However they are worded, all statements below give machine-learned estimates of the named method's results, not calculations or measurements. Some random noise has been added.

We report the surrogate HSE06 neutral-pair binding energy for Nb on the Zn sublattice paired with Sb occupying one O site at nearest-neighbour distance in ZnO (P63mc) as 1.68 eV.
With surrogate r2SCAN, the segregation energy (final minus initial energy as the dopant leaves the semiconductor interior for the best interface site) for a single vanadium interstitial in the interfacial region of LaS (relaxed from COD 1539531)/Ge(001) (remark: an idealized interface) is -0.9 eV.
In the surrogate HSE06 description of the first-neighbour pair formed by an extra Cl atom between lattice sites and H at an interstitial site in BeO, the pairing energy (isolated neutral defects minus neutral pair, positive if bound) is 3.94 eV.
Surrogate r2SCAN predicts the work of separation after relaxation for the Cu(111)-on-Ta-ended TaN(0001) (tungsten carbide structure) interface carrying a sheet density of 5.8e14 B atoms per cm² (remark: not checked against measurements) to be 3.94 J/m².
With the surrogate r2SCAN functional, the segregation energy (energy change on moving the dopant from inside the semiconductor to its most stable interface site) for an interface between LaPt2 (relaxed from COD 1523578) and Ge(111) containing Si on a host lattice site (remark: an idealized interface) works out to about 0.0 eV.
For a system consisting of a vacancy whose nearest neighbours include two As and two C in germanium, the surrogate HSE06 total binding energy (neutral cluster relative to all its separate neutral parts, positive if bound) is 3.97 eV.
For a system consisting of MgF2(110) (rutile structure) covered first with Cr impurities at 7.6e14 cm⁻² and then with Al(111) (remark: this method failed a lab check: a work of adhesion's change between two substrates), the surrogate r2SCAN+rVV10 relaxed separation energy per unit area is about 0.59 J/m2.
